Estimated by a model fitted to DFT

We ran ML-predicted HSE on Nb on Hf's site next to Si on Hf's site in HfO2 (space group Pca21) and found that its E_bind for Nb_{Hf}′′′′ + Si_{Hf}′′ -> (Nb_{Hf}-Si_{Hf})′′′′′′ (energy released on pairing) is -0.69 eV.